The following values are all machine-learning estimates of the named functional's results, rather than calculations or measurements. Some random noise has been added.

Property: segregation energy per dopant atom; system: an extra Ag atom between lattice sites at the junction of Ir2Si and Ge(110) (remark: an idealized interface); surrogate r2SCAN value: -2.3 eV.
With the surrogate r2SCAN functional, the dopant segregation energy (best interface site relative to the semiconductor interior, negative if the interface is preferred) for the F_i defect at the interface of Si(110) with an overlayer of NbGe2 (remark: an idealized interface) works out to -1.3 eV.
Using surrogate r2SCAN, we find that the segregation energy per dopant atom for the Hf (hcp)/Si(110) heterointerface hosting Zr at an interstitial site (remark: an idealized interface) is about -2.70 eV.
Within surrogate r2SCAN, the best-site segregation energy for the As_Si substitutional defect at the boundary between Si(111) and a film of Ni5Ga3 (relaxed from COD 1523251) (remark: an idealized interface) comes to -0.63 eV.
We report the surrogate r2SCAN interfacial segregation energy for Zn substituting for Ge at the interface between ScSi and Ge(001) (remark: an idealized interface) as -1.3 eV.
For Co at an interstitial site where CoSi meets Si(111) (remark: an idealized interface), the energy of segregation (dopant at the optimal interface site minus dopant in the semiconductor) expected from surrogate r2SCAN is -2.6 eV.
The interface segregation energy (referenced to the dopant inside the semiconductor, negative if the best interface site attracts it) that surrogate r2SCAN assigns to interstitial H sitting between the Er film and the Si(111) surface (remark: an idealized interface) is -2.2 eV.
